Estimated by a model fitted to DFT

Task: estimate the estimated HSE06 result for copper interstitial migration in cadmium telluride (q = 0).
Answer: migration barrier 0.27 eV

Task: estimate the ML-estimated HSE06 result for Al on B's site next to Cl on N's site in h-BN [P63/mmc] (remark: shallow levels aren't counted).
Answer: E(0/1+) - E_VBM 3.54 eV

Task: estimate the estimated HSE06 result for the complex formed by a sodium substitutional on zirconium and a nitrogen substitutional on oxygen in zircon (ZrSiO4).
Answer: pairing energy (neutral defects, energy released on pairing) 3.45 eV

Q: What does ML-HSE06 give for the complex formed by a phosphorus substitutional on selenium and an iron substitutional on tungsten in 2H-tungsten diselenide?
A: The pairing energy (neutral defects, energy released on pairing) is 0.18 eV.

Q: What does ML-estimated HSE06 give for W on Hf's site next to interstitial vanadium (V, which isn't a vacancy) in HfO2 [Pca21]?
A: The pairing energy (W_Hf• + vanadium_i•• ⇌ (W_Hf-vanadium_i)•••, energy released on pairing) is 0.2 eV.

Task: estimate the ML-estimated HSE06 result for the complex formed by cobalt at an interstitial site and a titanium substitutional on indium in c-indium(III) oxide (remark: shallow levels aren't counted).
Answer: E(2+/3+) - E_VBM 1.59 eV

Task: estimate the ML-predicted HSE06 result for F on Si's site next to S on C's site in 4H-SiC [P63mc] (remark: shallow levels aren't counted).
Answer: E(1−/1+) - E_VBM 1.99 eV

Q: What does surrogate HSE06 give for Si on N's site next to Sn on Si's site in β-Si3N4 [P63/m] (remark: shallow levels aren't counted)?
A: The E(1+/2+) - E_VBM is 1.53 eV.